In0.8125Al0.125Ga0.0625As/InAs on GaSb(001)
functional: ML-HSE06 + spin-orbit coupling
remark: this method failed a lab check
VBM of the first layer relative to the second layer: 0.00 eV